Surrogate-model predictions for materials that may not exist (not first-principles results).

When amorphous Si26Ge14S60 is calculated with ML-r2SCAN+D3 (remark: a learned potential made the glass), the estimated band gap Eg excluding band-tail states is 2.50 eV.
When a Mg self-interstitial (Mgᵢ) in Mg₂Be₇MoO₁₂ (#88) (in the growth regime where the defect forms most readily) is calculated with ML-r2SCAN with HSE06 band edges (remark: further charges may be stable), the E_form (EF at midgap) is 1.07 eV.
We ran ML-DFT-r2SCAN on a dilute Nb solute in Ru (P63/mmc) and found that its enthalpy of dissolution of the solute from its elemental form is -0.55 eV.
We ran ML-r2SCAN+rVV10 with HSE06 band edges on a cubic TmMg(100) contact to orthorhombic LaGaO₃(100) (remark: this method failed a lab check; 4f levels left out) and found that its barrier height ΦBn is 1.17 eV.
When rhombohedral Bi₂Te₃(0001) deposited on anti-Ruddlesden-Popper Ca₄P₂O(001) is calculated with ML-r2SCAN+rVV10 (remark: this method failed a lab check), the interfacial work of separation is 0.50 J m-2.
When CaHo₄N₄ (#10) is calculated with ML-DFT-PBEsol, the G-modulus is 78 GPa.
We ran ML-HSEsol on ZnAl2Te4 (I-4) (remark: without LO-TO splitting) and found that its highest optical phonon frequency at Γ is 332 cm^-1.
When the TiSb/6H-SiC(000-1) interface is calculated with ML-r2SCAN with HSE06 band edges (remark: this method failed a lab check), the barrier height ΦBn is 0.88 eV.
We ran ML-r2SCAN+rVV10 on HgCd₂BeTe₄ (#82) and found that its effective mass of holes is 0.53 m0.
We ran ML-r2SCAN+rVV10 with HSE06 band edges on a zinc-blende ZnTe(100)/rhombohedral B₆P(10-11) stack and found that its valence band step from B₆P to ZnTe is 0.91 eV.
When Na₂CuAsSe₂S₂ (#5) is calculated with ML-r2SCAN+D4, the estimated bandgap energy is 1.04 eV.
We ran ML-DFT-r2SCAN on ordered CoSb₁.₅As₀.₅ (#2) and found that its formation enthalpy is -0.09 eV per atom.